Surrogate-model predictions

crystal; method; remark; W_sep [J/m2]
Sb(0001) deposited on LaScO3(100) (orthorhombic perovskite structure); estimated r2SCAN+rVV10; this method failed a lab check: a work of adhesion's change between two substrates; 0.44
Ta(100) with a Bi(0001) overlayer; estimated r2SCAN+rVV10; -; 2.13
R-3m PtCoO2(0001) on P63/mmc Ti3Al(0001); estimated r2SCAN+rVV10; -; 7.86
GdTaO4(001) with a Ni3Sn4(100) overlayer; estimated r2SCAN+rVV10; this method failed a lab check: work of separation; 1.19
P63/mmc ScTe(10-10) on Pmmn RuB2(100); estimated r2SCAN+rVV10; -; 1.15
I-42d ZnSnP2(101) on I-42d AgInS2(101); estimated r2SCAN+rVV10; -; 1.01
CuGaSe2(101) with a ThO2(111) overlayer; estimated r2SCAN+rVV10; -; 0.48
PtGe2(101) with a TiAl3(101) overlayer; estimated r2SCAN+rVV10; -; 2.94
Ho(10-11) with a PtSe2(0001) overlayer; estimated r2SCAN+rVV10; -; 2.64
Ga(010) deposited on CaO(110) (rock salt structure); estimated r2SCAN+rVV10; this method failed a lab check: a work of adhesion's change between two substrates; 1.52
HgCdO2(010) with a MgCl2(0001) overlayer; estimated r2SCAN+rVV10; -; 0.28
Ti2N(110) with a Ti5Te4(110) overlayer; estimated r2SCAN+rVV10; -; 2.15
YMg(110) with a PtIn2(111) overlayer; estimated r2SCAN+rVV10; -; 1.99
CuZn(110) deposited on OsO2(101) (rutile structure); estimated r2SCAN+rVV10; this method has passed no lab check, and failed one on pairs that react; 1.89
Cr2AlC(0001) with a MnAs(10-11) overlayer; estimated r2SCAN+rVV10; -; 3.64
Pt5Se4(001) with a MgCu2(100) overlayer; estimated r2SCAN+rVV10; -; 1.97